Machine-learning estimates, not calculations

Formula  Space group  Case  Theory  Remark  Result
polar orthorhombic HfO2  -  first-neighbour pair formed by one I atom in place of a host O atom and Ti substituting for Hf  ML-HSE06  -  binding energy for all-neutral constituents 2.63 eV
HfZrO4  Pc  nearest-neighbor pair of Si in place of one Hf atom and Ge substituting for Zr, an ordered alloy  ML-predicted HSE06  -  binding energy for E_F pinned at mid-gap 0.55 eV
h-BN  -  Ga on the B sublattice and the Ta_B substitutional defect on neighbouring sites  ML-HSE06  shallow levels aren't counted  0/-1 level, VBM-referenced 4.59 eV
fluorite CeO2  -  Cu_Ce substitutional defect adjacent to the Mn interstitial  estimated HSE06  shallow levels aren't counted  -2/-3 thermodynamic level (from VBM) 3.38 eV
sphalerite (ZnS)  -  O_S substitutional defect immediately neighbouring a single Ga atom replacing Zn  ML-estimated HSE06  shallow levels aren't counted  transition level above valence band (+1/-1) 2.9 eV
zinc-blende GaAs  F-43m  Nb_Ga-S_As complex  surrogate HSE06  -  binding energy of the +2 complex -0.2 eV
θ-Al2O3  C2/m  Ag on Al's site next to Ga on Al's site  ML-estimated HSE06  shallow levels aren't counted  ε(0/-1) referenced to the valence band edge 1.36 eV
zinc-blende GaP  -  Zn in place of one Ga atom paired with a Ni atom at an interstitial site  ML-predicted HSE06  shallow levels aren't counted  transition level for 0/-1 relative to the VBM 1 eV
A-La2O3  -  complex of one Ni atom in an interstitial position and the As_O substitutional defect at nearest-neighbour separation  ML-estimated HSE06  shallow levels aren't counted  +7/+5 level, VBM-referenced 1.36 eV
Si  -  interstitial N atom paired with an interstitial vanadium atom  ML-estimated HSE06  -  binding energy (positive if they attract) (between neutral defects) 2.41 eV
β-Ga2O3  -  first-neighbour pair formed by substitutional Al on the Ga site and La at a site normally held by Ga  ML-estimated HSE06  shallow levels aren't counted  transition level above valence band (+1/0) 0.6 eV
4H-SiC  -  I on the C site paired with a C vacancy [-1]  ML-HSE06  -  kinetic barrier to long-range diffusion 4.57 eV
GeO2  -  diffusing Mo interstitials with charge +4, rutile  ML-HSE06  -  migration enthalpy 1.91 eV
ZrSiO4  I41/amd  Fe on Zr's site next to P on Zr's site  ML-estimated HSE06  shallow levels aren't counted  ε(+2/+1) referenced to the valence band edge 0.5 eV
wurtzite BeO  -  diffusing In interstitials, q = +3  estimated r2SCAN  -  activation energy for migration 1.73 eV
Sc2O3  -  vacancy-assisted C on O sites (with V_O) carrying total charge 0, bixbyite  ML-HSE06  -  migration barrier 2.32 eV
2H-MoS2  P63/mmc  one Mn atom in an interstitial position as a nearest neighbour of one C atom in place of a host S atom  ML-HSE06  shallow levels aren't counted  CBM-referenced depth of ε(+1/0) 0.77 eV
Y3Al5O12  Ia-3d  I interstitial, q = -1, garnet  ML-estimated r2SCAN  -  migration barrier 1.09 eV
monoclinic ZrO2  -  substitutional Te on the O sublattice diffusing with a O vacancy in the +2 charge state  ML-predicted r2SCAN  -  long-range migration barrier 2.68 eV
α-quartz SiO2  -  Sn-on-Si substitution in the first coordination shell of the V_Si defect  surrogate HSE06  -  binding energy evaluated at the valence band's top 2.55 eV
zinc-blende ZnSe  -  complex of Ag replacing a Zn atom and a F interstitial  ML-HSE06  shallow levels aren't counted  depth of the 0/-1 level below the CBM 1.99 eV
InGaZnO4  P2/m  phosphorus atom occupying an indium site beside beryllium in place of one zinc atom, an ordered alloy  ML-predicted HSE06  -  pair binding energy (Be_Zn(0) + P_In(0) → Be_Zn–P_In(0)) 0.19 eV
cubic diamond (C)  -  F on the C site paired with a P_C substitution  surrogate HSE06  shallow levels aren't counted  transition level above valence band (+1/0) 1.78 eV
hafnon, HfSiO4  -  vacant Hf site directly beside Ga occupying one Si site  ML-HSE06  -  binding energy of the neutral pair 1.29 eV